| Compound | Space group | Case | Theory | Remark | Result |
|---|---|---|---|---|---|
| CaTa2Mn4In5Ir | P4/mmm | - | ML-DFT (r2SCAN) | - | free-carrier plasma frequency 2.77 eV |
| Rh–O-terminated diamond(110) interface | - | - | ML-DFT (r2SCAN) | - | interface energy E_int 2.70 J/m^2 |
| interface of ZnMgSe (18.75% Zn) with GaAs on a (110) GaAs substrate | - | - | ML-HSE06+SOC | this method failed a lab check | valence-band edge of Zn0.1875Mg0.8125Se above that of GaAs -1.61 eV |
| WC(10-11)/Pd4Se(100) | - | - | ML-r2SCAN+rVV10 | this method failed a lab check | work of separation per unit area 4.62 J/m^2 |
| BaCa2Sb2 | P-3m1 | - | ML-r2SCAN+rVV10 | - | mean κ_lat at 300 K with no phonon–isotope scattering (r2SCAN phonon BTE) 3.6 W/(m·K) |
| Ag2CuV2O7 | C2/c | - | ML-DFT (r2SCAN) | - | hole effective mass 6.3 m_e |
| Ge2P(10-10) | P-3m1 | - | ML-r2SCAN+rVV10 | - | WF 4.64 eV |
| Pb2Sc8N7 | P6_3/mmc | - | ML-DFT (r2SCAN) | - | resistivity ρ at 300 K 23.5 μΩ·cm |
| amorphous Zr50Ti28Si15Sc7 oxide | - | - | ML-r2SCAN with HSE06's shift | a learned potential made the glass; this method failed a lab check | estimated optical band gap (Tauc) 4.43 eV |
| SbClF2(110) | Ama2 | - | ML-DFT (r2SCAN) | - | specific surface energy 0.11 J/m^2 |
| interface of InAlAs (81.25% In) with AlGaSb (25% Al) on a (001) GaSb substrate | - | - | ML-HSE06+SOC | this method failed a lab check | valence-band edge of In0.8125Al0.1875As above that of Al0.25Ga0.75Sb -0.52 eV |
| Ba4SnBr4 | P-1 | - | ML-hybrid DFT (HSE06) | - | E_form -1.83 eV atom⁻¹ |
| Li3Ca2PuO6 | C2/m | - | ML-DFT (r2SCAN) | - | hole effective mass 12.0 m_e |
| C14H12Br2NTc | P1 | - | ML-r2SCAN+rVV10 | - | electron effective mass m* 11.2 m_e |
| P-6m2 TaN(11-20) on P63/mmc WTe2(0001) | - | - | ML-r2SCAN+rVV10 with HSE06 band edges | this method failed a lab check | electron Schottky barrier 0.30 eV |
| MnRu on an a-SiO2 substrate | - | - | ML-DFT (r2SCAN) | a learned potential made the glass; this method failed a lab check | effective work function (EWF) 4.34 eV |
| interface of SiSn (3.125% Sn) with GeSn (9.375% Sn) on a (110) Ge substrate | - | - | ML-HSE06+SOC | this method failed a lab check | valence-band edge of Si0.96875Sn0.03125 above that of Ge0.90625Sn0.09375 -0.73 eV |
| ZrNCl monolayer supported on Bi(0001) | - | - | ML-r2SCAN+rVV10 with HSE06 band edges | this method failed a lab check | electron Schottky barrier 0.19 eV |
| InSb/a-Al0.6Sc0.4O1.5 interface | - | - | ML-r2SCAN with hybrid band edges | a learned potential made the glass; this method failed a lab check | electron barrier height 3.46 eV |
| VMo9As8 | P4/m | - | ML-DFT (r2SCAN) | - | rigidity modulus 86 GPa |
| interface of β-Al1.25In0.5Ga0.25O3 with β-Al0.5In0.5GaO3 on a (−201) β-Sc2O3 substrate | - | - | an ML model of a dielectric-dependent hybrid+SOC | this method failed a lab check | conduction-band edge of β-Al0.5In0.5GaO3 above that of β-Al1.25In0.5Ga0.25O3 -0.51 eV |
| Ni7V | Fm-3m | V and Ni on each other's sites, charge: 0 | ML-DFT (r2SCAN) | - | formation energy of a close antisite pair 0.36 eV |
| ScAs3S6 | P21 | - | ML-r2SCAN+rVV10 | - | electron effective mass m* 0.71 m_e |
| Y3Ag2Al4 | C2/m | - | ML-DFT (r2SCAN) | - | E_form -0.48 eV atom⁻¹ |